Properties predicted by machine learning for materials that may not exist (not simulated directly)

BaCa$_{3}$S$_{3}$ (P6$_{3}$/m)
functional: ML-r²SCAN
E$_{coh}$ per atom: 4.4 eV/atom